ML estimates for known or invented materials

Compound & Functional & Remark & Static dielectric constant \\
\hline
melt-quenched amorphous 58.2SiO$_{2}$–21.3B$_{2}$O$_{3}$–20.6P$_{2}$O$_{5}$ (mol%) & ML-r2SCAN & a learned potential made the glass & 4.06 \\
amorphous Zn60Si40 oxide & ML-r2SCAN & a learned potential made the glass & 8.4 \\
amorphous Zn53Sn43Al4 oxide & ML-r2SCAN & a learned potential made the glass & 14.3 \\
melt-quenched amorphous 37.9In$_{2}$O$_{3}$–35.9SnO$_{2}$–26.2SiO$_{2}$ (mol%) & ML-r2SCAN & a learned potential made the glass & 13.3 \\
melt-quenched amorphous Zr$_{8}$Se$_{78}$S$_{14}$ & ML-r2SCAN & a learned potential made the glass & 9.0 \\
melt-quenched amorphous 81.4P$_{2}$O$_{5}$–14.7Nb$_{2}$O$_{5}$–3.9PbO (mol%) & ML-r2SCAN & a learned potential made the glass & 7.9 \\
melt-quenched amorphous 85SiO$_{2}$–15TeO$_{2}$ (mol%) & ML-r2SCAN & a learned potential made the glass & 4.90 \\
melt-quenched amorphous 80HfO$_{2}$–14SiO$_{2}$–6ZrO$_{2}$ (mol%) & ML-r2SCAN & a learned potential made the glass & 16.7 \\
melt-quenched amorphous Si$_{0.82}$Ca$_{0.12}$Zr$_{0.06}$O$_{1.102}$N$_{0.519}$ & ML-r2SCAN & a learned potential made the glass & 7.26 \\
melt-quenched amorphous 46.8GeO$_{2}$–36.3ZnO–8.8In$_{2}$O$_{3}$–8.2Ga$_{2}$O$_{3}$ (mol%) & ML-r2SCAN & a learned potential made the glass & 11.1 \\
melt-quenched amorphous 82Ta$_{2}$O$_{5}$–18La$_{2}$O$_{3}$ (mol%) & ML-r2SCAN & a learned potential made the glass & 19.5 \\
melt-quenched amorphous 61.5Ga$_{2}$O$_{3}$–22Al$_{2}$O$_{3}$–16.5WO$_{3}$ (mol%) & ML-r2SCAN & a learned potential made the glass & 10.5 \\